Estimates, from a fitted model

# ML-estimated band gap [eV]; ML-estimated average volume per atom [Å³]; ML-estimated hardness [GPa]; ML-estimated thermal conductivity [W/(m K)]
Ni0.375Cu0.375Li0.2InTe2 0.73, 29, 1.97, 1.34
Mn0.78Zn0.22GeP2 1.3, 19.6, 6.0, 6.2
K12Tl2Zn2W5O24 3.7, 17.3, 2.80, 0.89
Pr2ZnHgO5 2.9, 14.4, 6.0, 1.73
ZnAl0.8Ga1.2O4 5.3, 10.0, 12.3, 8.5
Cs2Si0.9Sn0.1P2 1.9, 33, 2.13, 0.99
P321 Cs3Sb1.8Bi0.2Cl9 2.9, 33, 0.66, 0.337
HfTeSe 0.47, 27, 1.48, 2.97
InSnTe3 0.75, 33, 1.10, 0.56
Nb0.25P0.75S 1.7, 22, 2.40, 3.50
SrGa5Ge3B3O16 4.2, 12.1, 8.7, 2.10
BP2FePbHO9 3.4, 11.2, 5.4, 1.76
K0.08TbTl0.92S2 2.0, 26, 1.80, 1.10
NaLiTe0.96Se0.04 2.9, 25, 1.00, 1.70
I-42d CuIn0.29Al0.71Te2 1.7, 28, 2.30, 2.68
P2_1/c AlC3NTeSCl5 3.2, 24, 1.23, 1.13
K3V4Se4O22 2.4, 14.6, 3.39, 1.91
GdBi0.6B0.4Sb2O8 3.4, 13.1, 6.8, 2.14
P0.9Pt0.1 0.8, 18.2, 7.1, 8.0
Na0.3Ag0.7Cl 3.7, 22, 0.168, 0.51
C2/m Rb3Y2DyTe6 2.2, 37, 1.29, 1.25
Ca2Mg2Sb2O 1.3, 22, 4.15, 2.07
MgAg2Si0.7Sn0.3S4 2.8, 22, 2.25, 0.458
CdNi2(PO4)2 4.5, 11.0, 6.5, 3.20